Estimated by a model fitted to DFT

ML-estimated HSE gives Ga substituting for In neighboring a Mn interstitial defect in bixbyite In2O3 a pair binding energy (> 0 is attractive) for (Ga_{In}–Mn_{i})^+4 from Ga_{In}^0 + Mn_{i}^+4 of 0.55 eV.